Surrogate-model predictions

compound  symmetry  case  theory  remark  result
beta-gallium oxide  C2/m, monoclinic  Ni-Ga pair (Niᵢ–Gaᵢ)  estimated HSE06  shallow levels aren't counted  (3+/5+) level relative to the valence band maximum 1.89 eV
4H-silicon carbide  P6₃mc, hexagonal  K-Pd pair (Kᵢ–Pd_Si)  ML-predicted HSE06  shallow levels aren't counted  acceptor ionization energy (−/0) 1.83 eV
cubic diamond (carbon)  -  N-B pair (Nᵢ–B_C)  ML-estimated HSE06  shallow levels aren't counted  (0/+) level relative to the valence band maximum 0.14 eV
theta-alumina  -  vacancy-S pair (V_Al–S_O)  ML-HSE06  shallow levels aren't counted  (2+/3+) level relative to the valence band maximum 1.6 eV
aluminum nitride  -  Te-Fe pair (Te_N–Fe_Al)  ML-estimated HSE06  shallow levels aren't counted  (0/+) level relative to the valence band maximum 2.65 eV
C-type scandium oxide  -  Sr-Se pair (Sr_Sc–Se_O)  estimated HSE06  shallow levels aren't counted  (+/3+) level relative to the valence band maximum 1.01 eV
bixbyite indium oxide  Ia3̄, cubic  Ta-C pair (Ta_In–C_O)  surrogate HSE06  shallow levels aren't counted  (4+/6+) level relative to the valence band maximum 1.53 eV
gallium nitride  -  P-Nb pair (P_Ga–Nb_Ga)  ML-predicted HSE06  shallow levels aren't counted  (0/+) level relative to the valence band maximum 2.86 eV
zircon-type hafnium silicate  -  silicon–hafnium divacancy (V_Si–V_Hf)  ML-HSE06  shallow levels aren't counted  (8−/5−) level relative to the valence band maximum 3.85 eV
zinc oxide  -  I-C pair (I_O–C_Zn)  ML-predicted HSE06  shallow levels aren't counted  (0/+) level relative to the valence band maximum 2.52 eV
CuAu-I ordered As₂GaIn  -  F-C pair (F_As–C_Ga), compositionally ordered alloy  ML-predicted HSE06  shallow levels aren't counted  acceptor ionization energy (−/0) 0.6 eV
hexagonal germanium dioxide  -  Li-C pair (Li_Ge–C_O)  estimated HSE06  shallow levels aren't counted  (2−/−) level relative to the valence band maximum 4.92 eV